Machine-learning estimates, not calculations

Compound; Functional; Remark; Work of separation [J/m²]
Pm-3m LaCd(100) on Pmmn Cu3Sn(021); ML-estimated r²SCAN+rVV10; -; 2.44
I4/mmm Ba2ZrS4(001) on top of P4/nmm AcOBr(001); ML-estimated r²SCAN+rVV10; -; 0.22
Fd-3m Y2Ti2O7(110) on top of Fm-3m SrCl2(110); ML-estimated r²SCAN+rVV10; -; 0.72
P63/mmc Sr(0001) on top of Pm-3m PdCu3(110); ML-estimated r²SCAN+rVV10; -; 2.71
P6/mmm YGa2(11-20) on top of P4/mmm Sr2Nb5O9(001); ML-estimated r²SCAN+rVV10; -; 1.45
Pm-3m YbIn(100) on top of C2/c LaNbO4(110); ML-estimated r²SCAN+rVV10; this method failed a lab check: work of separation; 1.09
R32 Ni3Se2(01-12) on top of F-43m CdSe(100); ML-estimated r²SCAN+rVV10; this method failed a lab check: work of separation; 1.18
Fm-3m RbBr(110) on Pnma NdScO3(100); ML-estimated r²SCAN+rVV10; -; 0.56
Pnma TiB(101) on top of R-3m TlBiTe2(0001); ML-estimated r²SCAN+rVV10; this method failed a lab check: work of separation; 2.28
Fm-3m YP(100) on top of P63/mmc WSe2(0001); ML-estimated r²SCAN+rVV10; this method failed a lab check: work of separation; 0.46
R-3m Sb(01-15) on top of P63/mmc Re(10-10); ML-estimated r²SCAN+rVV10; -; 2.4
P6/mmm NbB2(0001) on top of R-3c Al2O3(01-12); ML-estimated r²SCAN+rVV10; this method failed a lab check: work of separation; 2.3
Pnma PdSi(111) on top of P63/mmc Lu(10-11); ML-estimated r²SCAN+rVV10; -; 3.93
Pm-3m BaNbO3(100) on top of Fm-3m Co(110); ML-estimated r²SCAN+rVV10; -; 2.68
Pm-3m HoTl(100) on top of P21/m V2O5(001); ML-estimated r²SCAN+rVV10; this method failed a lab check: work of separation; 4.61
Pca21 PtGeSe(010) on P63/mmc SrAgP(10-10); ML-estimated r²SCAN+rVV10; -; 0.81
C2/m TaSb2(20-1) on top of R-3m NaYS2(10-14); ML-estimated r²SCAN+rVV10; this method failed a lab check: work of separation; 0.39
Cmcm YGe(010) on top of I-42d AgAlTe2(110); ML-estimated r²SCAN+rVV10; this method failed a lab check: work of separation; 1.2
Tl(0001) on Sr-terminated SrZrO3(101) (orthorhombic perovskite type); ML-estimated r²SCAN+rVV10; this method failed a lab check: a work of adhesion's change between two substrates; 0.62
C2/m MgV2O6(10-1) on top of Fm-3m K2Te(110); ML-estimated r²SCAN+rVV10; -; 0.46
Fm-3m BaF2(111) on top of P-6m2 GaSe(0001); ML-estimated r²SCAN+rVV10; -; 0.22
Pm-3m YMg(100) on top of P63/mcm Zr5Si3(10-10); ML-estimated r²SCAN+rVV10; -; 2.62
P4/mmm TiAl(001) on top of P4/mbm KAlF4(001); ML-estimated r²SCAN+rVV10; this method failed a lab check: work of separation; 0.13
Fddd Ag2SO4(011) on top of P31c Ge3N4(10-10); ML-estimated r²SCAN+rVV10; -; 1.75